ML estimates for real and hypothetical materials

C15H15NO6Se (No. 82); ML-r2SCAN+rVV10; predicted bandgap: 3.45 eV
Sr3La3Ti2Zn3Ir16Au3 (No. 164); ML-r2SCAN; predicted bandgap: 0.00 eV
Ti2TaNb8 (No. 189); ML-r2SCAN; predicted bandgap: 0.00 eV
GdTiC2 (No. 38); ML-r2SCAN; predicted bandgap: 0.00 eV
Sr2OsSnO6 (P21/c); ML-r2SCAN; predicted bandgap: 0.23 eV
V2MoO6 (No. 136); ML-r2SCAN+U; predicted bandgap: 0.40 eV
ordered NaMg4Te4I0.5Br0.5 (No. 143); ML-r2SCAN+rVV10; predicted bandgap: 2.78 eV
YbOs2Si2 (No. 139); ML-r2SCAN; predicted bandgap: 0.00 eV
CaLa4P5 (No. 71); ML-r2SCAN+rVV10; predicted bandgap: 0.00 eV
Ni5SiGe (Cmcm); ML-LDA; predicted bandgap: 0.00 eV
MgBe2TeO2 (No. 36); ML-r2SCAN+rVV10; predicted bandgap: 3.55 eV
Mn2SnSe6 (No. 136); ML-r2SCAN+U; predicted bandgap: 0.00 eV
Ac5Mn2O12 (No. 12); ML-r2SCAN; predicted bandgap: 0.05 eV
Sc2Mg2Ni3 (No. 166); ML-r2SCAN; predicted bandgap: 0.00 eV
Ag3TeSe3Cl (No. 160); ML-r2SCAN+rVV10; predicted bandgap: 1.11 eV
MgGeBi (Cmcm); ML-r2SCAN; predicted bandgap: 0.00 eV
Er2Hf2Zr3 (No. 12); ML-r2SCAN (remark: 4f levels left out); predicted bandgap: 0.00 eV
CaNa2(CO3)2 (No. 2); ML-optB86b-vdW; predicted bandgap: 4.53 eV
LiAl7Cu21Au3 (I-42m); ML-r2SCAN; predicted bandgap: 0.00 eV
Ni3Mn3(PO4)4 (No. 14); ML-r2SCAN+U; predicted bandgap: 3.17 eV
LaAgIn6 (No. 123); ML-r2SCAN; predicted bandgap: 0.00 eV
C8H8DyNO9 (No. 2); ML-r2SCAN (remark: 4f levels left out); predicted bandgap: 3.27 eV
Sr2PaN3 (No. 12); ML-r2SCAN+rVV10; predicted bandgap: 1.61 eV
TaPtIrAl (No. 216); ML-r2SCAN; predicted bandgap: 0.00 eV
RbRhS2 (No. 166); ML-r2SCAN+rVV10; predicted bandgap: 1.29 eV
Rh3PtSn4 (No. 6); ML-r2SCAN; predicted bandgap: 0.00 eV
Na5Fe3P2O10 (No. 1); ML-r2SCAN+U; predicted bandgap: 2.37 eV
YMg2Zn6 (No. 71); ML-r2SCAN; predicted bandgap: 0.00 eV
Cs3PbSb3 (No. 8); ML-r2SCAN+rVV10; predicted bandgap: 0.37 eV
La2CuSn3 (No. 69); ML-r2SCAN; predicted bandgap: 0.00 eV
ScAgNiAl3 (No. 160); ML-r2SCAN; predicted bandgap: 0.00 eV
Ti6Co2Ag (No. 71); ML-r2SCAN; predicted bandgap: 0.00 eV